According to ML-DD-RSH-CAM, Zn_Sc in calcium scandate (Cmcm, No. 63) (remark: further charges may be stable) has a (+/0) charge transition level above the VBM of 1.1 eV.

According to ML-DFT-r2SCAN, the a-SiO₂/a-HfO₂ interface with Tb–Sc oxide interlayer (cation ratio 75:25) (remark: a learned potential made the glass; this method failed a lab check; the HfO2 is largely crystalline) has a Vth change of -0.36 V.

At the ML-r2SCAN with HSE06 band edges level, Va_Ga in gallium arsenide (P6₃mc, No. 186) (in the growth that favours it most) (remark: further charges may be stable) shows a defect formation energy at mid-gap of 2.1 eV.

At the ML-DFT-r2SCAN level, BaLu₄GeMo₄C₈ (Amm2, No. 38) shows an estimated Eg of 0.0 eV.

According to ML-DFT-r2SCAN, Mg₃AlPd₁₂(110) (Im-3m, No. 229) has a γ_surf of 1.6 J/m2.

According to ML-r2SCAN+rVV10, the Rh (111)/ML SnO contact has a work of separation without relaxation of 2.3 J/m2.

According to ML-DFT-r2SCAN, Si (001) with an YZn₁₂ overlayer, with As segregation has a specific interfacial energy of 0.9 J/m2.

At the ML-r2SCAN+rVV10 level, Cs₂TaI₄Br₂ (P-4, No. 81) (temperature: 300) shows an isotropic average of the lattice thermal conductivity tensor at 300 K without isotopic disorder (phonon Boltzmann equation, r2SCAN meta-GGA) of 0.29 W/m·K.

According to ML-r2SCAN+rVV10, Mo(110) on BaO-ended BaZrO3(001) (cubic perovskite structure) (remark: this method failed a lab check) has an ideal work of separation of 0.9 J/m2.

According to ML-r2SCAN+rVV10 with HSE06 band edges, monolayer MoSe2 on Pb(111) (remark: this method failed a lab check) has a Schottky barrier height for electrons of 0.5 eV.

At the ML-r2SCAN+rVV10 level, amorphous As47In38Ge15 oxide (remark: a learned potential made the glass) shows a modulus of elasticity of 71 GPa.

At the ML-DFT-r2SCAN level, Sr₁₁Mg₂Zn₈Ge₁₂ (Amm2, No. 38) shows a bulk modulus B of 49 GPa.

According to ML-r2SCAN+rVV10 with HSE06 band edges, Fm-3m CaO(100) on Pm-3m CsPbF3(110), fit 2 has a barrier height for holes going from CaO to CsPbF₃ of -0.4 eV.

At the ML-DFT-r2SCAN level, Li2BaTe2 (P-3m1) shows a heat of formation of -1.5 eV atom⁻¹.

According to ML-r2SCAN+rVV10, a film of ZrRu (110) on YB₆ (110), lattice match 3 (remark: this method failed a lab check) has an ideal work of separation of 4.0 J/m2.

At the ML-r2SCAN+rVV10 with HSE06 band edges level, monolayer GaS on Al(100) (remark: this method failed a lab check) shows a Schottky barrier height for electrons of 0.8 eV.